1. Ca2As2OS2F2 (I4/mmm): ML-r2SCAN+U and HSE06 electronic polarizability 21.0 Å³ per formula unit
2. Sr2Cu(OH)6 (P2_1/c): ML-HSE electronic polarizability 13.6 Å³ per formula unit
3. Li2CoO3 (C2/m): ML-HSE electronic polarizability 6.8 Å³ per formula unit
4. RbRuIrO6 (P312): ML-r2SCAN and HSE06 electronic polarizability 22.7 Å³ per formula unit
5. Al2Ga5As3O20 (C2/c): ML-HSE electronic polarizability 32.3 Å³ per formula unit
6. Gd2GeMoO8 (C2/c): ML-HSE electronic polarizability 18.3 Å³ per formula unit
7. CoSb2O4 (P42/m): ML-r2SCAN+U and HSE06 electronic polarizability 14.0 Å³ per formula unit
8. Ca2GdEr2Bi4At3O12 (P-1): ML-r²SCAN electronic polarizability 58.0 Å³ per formula unit